Neural-network predictions for known or invented materials (not simulated directly).

With ML-r2SCAN, we obtain for a (0001)-oriented surface of BaCu2SnS4 (barium copper tin sulfide) (space group P3_121, no. 152) a surface energy of 0.5 J/m².
Calculations on Co3IrS8 (cobalt iridium sulfide) (space group R-3, no. 148) with ML-r2SCAN yield a predicted electronic band gap of 0.0 eV.
Calculations on the InxGa1−xAs (x = 0.6875)–InxAl1−xSb (x = 0.375) heterointerface, (001) orientation, at the in-plane lattice constant of GaSb with ML-HSE06 + spin-orbit coupling (remark: this method failed a lab check) yield a band offset CBM(In0.375Al0.625Sb) − CBM(In0.6875Ga0.3125As) of 1.4 eV.
With ML-r2SCAN with hybrid band edges, we obtain for a film of Ta0.8Si0.2O1.6 on indium phosphide (remark: a learned potential made the glass; this method failed a lab check) a conduction-edge offset (Ta0.8Si0.2O1.6 minus InP) of 2.0 eV.
With ML-r2SCAN+U and HSE06, we obtain for PuRb2SOF4 (space group Pm-3m, no. 221) an electronic dielectric constant of 2.6.
Calculations on Ag in dilute solid solution in Bi-II with ML-r2SCAN+rVV10 yield an enthalpy of dissolution of the solute from its elemental form of 0.7 eV.
With ML-r2SCAN+rVV10, we obtain for a Cu3Au-type HfIr3(100)/α-Co2Si(100) stack (remark: this method failed a lab check) a work of separation of 5.7 J/m².
With ML-r2SCAN, we obtain for BaCu2SbTe4 (space group Pmmn) a bulk modulus K of 39 GPa.